Every entry in this file is a machine-learned estimate of what the listed functional would return, not a calculated or measured result. Some random noise has been added.

Modelling the Y(Si)-S(O) associate in quartz (SiO2) (P3221, No. 154) with ML-estimated hybrid DFT (HSE06), one finds that the binding energy for neutral pair from neutral constituents (energy cost of separating the pair) is 1.18 eV.
For the interfacial work of separation (both surfaces relaxed, impurity retained by the one that binds it more strongly) for the interface between Be (0001) and B-terminated TaB₂ (0001) (aluminium diboride structure) containing chlorine at 0.38 monolayer coverage (remark: this method has passed no lab check, and failed one on pairs that react), the ML-estimated r2SCAN+rVV10 value is 0.42 J/m^2.
Using ML-estimated hybrid DFT (HSE06), we find that the pair binding energy for neutral pair from neutral constituents (isolated defects minus complex) for the Cl–Ga complex (ClC–GaSi) in 3C-SiC (F-43m, No. 216) is about 3.68 eV.
For the binding energy (positive if they attract) (between neutral defects) of the copper–yttrium complex (Cu_Si–Y_Si) in Si (silicon), ML-estimated hybrid DFT (HSE06) yields 2.1 eV.
Based on ML-estimated hybrid DFT (HSE06), the binding energy for neutral defects (energy cost of separating the pair) for the In_{Ge}–Ru_{Ge} pair in zinc-blende SiGe (ordered arrangement of the alloy atoms) is estimated at 0.4 eV.
Result for an interface holding a sheet density of 3.8e14 fluorine atoms per cm² between Cu (001) and WC-terminated W₂C (110) (ζ-Fe2N structure) (remark: not checked against measurements), ML-estimated DFT (r2SCAN) level, interfacial work of separation (both surfaces relaxed, impurity retained by the one that binds it more strongly): about 1.66 J/m^2.
The table lists the ML-estimated hybrid DFT (HSE06) pair binding energy (neutral pair from neutral constituents, energy released on pairing) for a complex of substitutional tellurium on the oxygen site and substitutional bismuth on the hafnium site (TeO–BiHf) in hafnon (hafnium orthosilicate) as 0.8 eV.
The relaxed separation work that ML-estimated DFT (r2SCAN) assigns to the NiAl (110)/LaScO₃ (100) (orthorhombic perovskite structure) stack with nitrogen at 5.5 atoms per nm² between the layers (remark: not checked against measurements) is 1.55 J/m^2.
Entry for Au_i-Mo_i in rhombohedral lanthanum aluminum oxide (R-3c): ML-estimated hybrid DFT (HSE06) binding energy E_b for neutral pair from neutral constituents (positive = bound) = 2.77 eV.
Using ML-estimated hybrid DFT (HSE06), we find that the association energy (neutral defects, > 0 is attractive) for H on O's site next to interstitial Cl in rhombohedral LaAlO3 (R-3c) is 3.9 eV.
